Surrogate-model predictions

compound & system & method & remark & (0/+) donor level above the valence band [eV] \\
\hline
α-Al2O3 & complex formed by interstitial Co and interstitial Li (Co_i–Li_i) & surrogate HSE06 & shallow levels aren't counted & 6.44 \\
m-HfO2 & complex formed by Mn at the Hf position and Nb at the Hf position (Mn_Hf–Nb_Hf) & surrogate HSE06 & shallow levels aren't counted & 1.61 \\